Machine-learning estimates, not calculations

1. RuAl (110) [Pm-3m]/TiTc (100) [Pm-3m] stack: estimated r2SCAN+rVV10 W_sep 4.6 J m⁻²
2. Co (10-11) [P6₃/mmc]/Pd₂Si (10-10) [P-62m] stack: estimated r2SCAN+rVV10 W_sep 3.6 J m⁻²
3. Cu₃Au (100) [Pm-3m]/GeSe (001) [Pnma] stack: estimated r2SCAN+rVV10 (remark: this method failed a lab check: work of separation) W_sep 1.6 J m⁻²
4. CdSe (111)A [F-43m]/CsO (010) [Immm] stack: estimated r2SCAN+rVV10 W_sep 0.6 J m⁻²
5. ZrSiS (001) [P4/nmm]/Cr (100) [Im-3m] stack: estimated r2SCAN+rVV10 W_sep 1.5 J m⁻²
6. Pnma YCrO3(001) on P42/mnm MgH2(100): estimated r2SCAN+rVV10 W_sep 2 J m⁻²
7. In (101) [I4/mmm]/BaMoO₃ (111) [Pm-3m] stack: estimated r2SCAN+rVV10 W_sep 2 J m⁻²
8. P63/mmc Os(10-11) on R-3 ZnPtF6(01-12): estimated r2SCAN+rVV10 (remark: this method failed a lab check: work of separation) W_sep 1.2 J m⁻²
9. Bi (0001) [R-3m]/BaO (100) [Fm-3m] stack: estimated r2SCAN+rVV10 (remark: this method failed a lab check: work of separation) W_sep 0.4 J m⁻²
10. Ca₂Ga₂O₅ (010) [Ima2]/ZnPtF₆ (01-12) [R-3] stack: estimated r2SCAN+rVV10 W_sep 1.4 J m⁻²
11. PdCu₃ (100) [Pm-3m]/PdAs₂ (100) [Pa-3] stack: estimated r2SCAN+rVV10 W_sep 2.5 J m⁻²
12. Pd-terminated delafossite-type PdCoO₂ (0001) covered by Cu (001): estimated r2SCAN+rVV10 (remark: this method has passed no lab check, and failed one on pairs that react) W_sep 4.4 J m⁻²
13. VTc (110) [Pm-3m]/C (111) [Fd-3m] stack: estimated r2SCAN+rVV10 (remark: this method failed a lab check: work of separation) W_sep 5.7 J m⁻²
14. ZnCl₂ (100) [Pna2₁]/CuSbS₂ (001) [Pnma] stack: estimated r2SCAN+rVV10 W_sep 0.7 J m⁻²
15. CdF₂ (111) [Fm-3m]/ScPO₄ (100) [I4₁/amd] stack: estimated r2SCAN+rVV10 W_sep 1 J m⁻²
16. N-terminated ε-Fe2N-type Ta₂N (−12−11) covered by TiAl (101): estimated r2SCAN+rVV10 (remark: this method has passed no lab check, and failed one on pairs that react) W_sep 3.9 J m⁻²